According to an ML model of the study of adsorption in HSE06+D4 (starting from r2SCAN's structures), a (10-1) slab of Eu2SiO5 in P21/c has a H* adsorption energy ΔE_ads (hybrid DFT, HSE06+D4) of -0.99 eV. According to ML-RPBE, the (100) surface of BiInO3 in Pna21 has a C adsorption energy (RPBE) of 4.14 eV. According to ML-RPBE, a (100) slab of LaAu2Sn3 in C2/m has a ΔE_OH* (RPBE) of -0.82 eV. According to an ML model of the study of adsorption in HSE06 (starting from r2SCAN+rVV10's structures), the (010) surface of ScIr5SnB3 in Pmc21 has an O adsorption energy (HSE06) of 0.23 eV. At the ML-RPBE level, a (001) slab of YPd4Cu6Au2 in Immm shows a ΔE_OH* (RPBE) of -0.59 eV. At the ML model of the study of adsorption in HSE06+D4 (starting from r2SCAN+rVV10's structures) level, the (1-10) surface of In6SiTe3C2 in P1 shows a H* adsorption energy ΔE_ads (hybrid DFT, HSE06+D4) of -0.52 eV. At the ML model of the study of adsorption in HSE06+D4 (starting from r2SCAN's structures) level, a (0001) slab of ScCo2Lu in P63/mmc shows an O* adsorption energy ΔE_ads (hybrid DFT, HSE06+D4) of -2.69 eV. At the ML-RPBE level, a (100) slab of CoNiPd6 in Pmn21 shows a H adsorption energy (RPBE) of -0.37 eV. At the ML-RPBE level, a (103) slab of CaNi2P2 in I4/mmm shows an O adsorption energy (RPBE) of -0.69 eV. According to ML-RPBE, the (211) surface of SrAg2As2 in I4/mmm has a H adsorption energy (RPBE) of 0.16 eV. According to ML-RPBE, the (001) surface of TiCuAu2 in Pmmn has a ΔE_OH* (RPBE) of -0.68 eV. According to ML-r²SCAN, a (10-12) slab of TaPdC2 in P63/mmc has an energy of nitrogen adsorption with the regularized-restored SCAN (r²SCAN) functional of -1.23 eV. According to an ML model of the study of adsorption in HSE06 (starting from r2SCAN's structures), a (001) slab of GaAu3 in Pmmn has a H adsorption energy (HSE06) of 0.11 eV. According to an ML model of the study of adsorption in HSE06+D4 (starting from r2SCAN's structures), a (010) slab of La5Pt2N2 in Ima2 has an E_ads of CO (HSE06+D4) of -2.02 eV. According to an ML model of the study of adsorption in HSE06 (starting from r2SCAN's structures), a (100) slab of CmP in Fm-3m has an E_ads of CO (HSE06) of -0.72 eV. According to ML-r²SCAN, a (102) slab of Gd3ReO8 in P21/c has an energy of hydrogen adsorption with the regularized-restored SCAN (r²SCAN) functional of -1.15 eV.